Machine-learning estimates for materials that may not exist:

At the ML-r2SCAN level, Ca7SnN6 [Ibam] shows a hole effective mass mh* of 2.63 m₀.
At the ML-HSE06 with spin-orbit coupling where it matters, averaged at 300 K, over all directions level, Li2Sn3Se7 [Pbcn] shows an average hole effective mass (HSE06) of 1.19 m₀.
According to ML-r2SCAN, the potassium zinc chloride K6ZnCl8 [#225] has a hole effective mass mh* of 10.9 m₀.
At the ML-r2SCAN level, Ba3Ga2B4H24 [P-1] shows a hole effective mass mh* of 3.5 m₀.
According to ML-r²SCAN+rVV10, the sodium thulium zirconium selenide NaTmZrSe4 [#13] has a hole effective mass mh* of 0.60 m₀.
According to ML-r²SCAN+rVV10, MoW2Se2S4 [#187] has a hole effective mass mh* of 0.85 m₀.
According to ML-r²SCAN+rVV10, averaged at 300 K, the beryllium zirconium chloride BeZrCl6 [#163] has an avg. mh* of 6.2 m₀.
At the ML-r²SCAN+rVV10 level, C3H3AgN2 [#61] shows a hole effective mass mh* of 2.12 m₀.
According to ML-r2SCAN, santarosaite (CuB2O4) has a hole effective mass mh* of 7.0 m₀.
At the ML-r²SCAN+rVV10 level, S13H14INO3 [#2] shows a hole effective mass mh* of 8.8 m₀.
According to ML-r2SCAN, Li4ZrRuS6 [C2] has a hole effective mass mh* of 1.82 m₀.
According to ML-r²SCAN+rVV10, Rb2Ga2SeI8Br4 [C2] has a hole effective mass mh* of 2.84 m₀.
At the ML-r2SCAN level, SrMg2F6 [Pnma] shows a hole effective mass mh* of 15.6 m₀.
According to ML-r2SCAN, Si15CS32 [#82] has a hole effective mass mh* of 6.8 m₀.
According to ML-r2SCAN, Tb2Ba3O5Br2 [#139] has a hole effective mass mh* of 1.82 m₀.
According to ML-r2SCAN, Zn2BS6ClO21 [R-3c] has a hole effective mass mh* of 13.0 m₀.
At the ML-r²SCAN+U+rVV10 level, NaMnBr3 [R-3] shows a hole effective mass mh* of 4.1 m₀.
At the ML-r2SCAN level, the cesium magnesium sulfide Cs2MgS3 [#2] shows a hole effective mass mh* of 3.7 m₀.
At the ML-r²SCAN+rVV10 level, Sn6MgGeBr16 [#107] shows a hole effective mass mh* of 1.63 m₀.
At the ML-r²SCAN+U level, SrAcFeTaO6 [P21] shows a hole effective mass mh* of 12.0 m₀.
At the ML-r2SCAN level, Mn4P6O12S [#217] shows a hole effective mass mh* of 15.6 m₀.
According to ML-r²SCAN+rVV10, C2H4LiN5O6 [#2] has a hole effective mass mh* of 10.9 m₀.
At the ML-r²SCAN+U+rVV10 level, MoCs2Br4F2 [#12] shows a hole effective mass mh* of 5.2 m₀.
At the ML-r2SCAN level, Er2Ba3O5Br2 [#216] shows a hole effective mass mh* of 2.63 m₀.
According to ML-r²SCAN+rVV10, the cesium potassium gadolinium bromide Cs2KGdBr6 [#225] has a hole effective mass mh* of 2.40 m₀.
According to ML-r2SCAN, Tb3Si2S8I [C2/c] has a hole effective mass mh* of 1.86 m₀.
At the ML-r²SCAN+U level, BCrF6 [#225] shows a hole effective mass mh* of 8.5 m₀.
At the ML-r2SCAN level, the barium gallium niobium oxide Ba4GaNbO8 [#65] shows a hole effective mass mh* of 2.58 m₀.
According to ML-r²SCAN+rVV10, La2Cr2Se2IBr5Cl2 [P3m1] has a hole effective mass mh* of 2.74 m₀.
At the ML-r2SCAN level, Sc2Ca2Sr3GeP6 [#2] shows a hole effective mass mh* of 1.80 m₀.
At the ML-r2SCAN level, the strontium hafnium zirconium oxide Sr4Hf3ZrO12 [#221] shows a hole effective mass mh* of 1.94 m₀.
According to ML-r2SCAN, CsScO2 [P63/mmc] has a hole effective mass mh* of 2.41 m₀.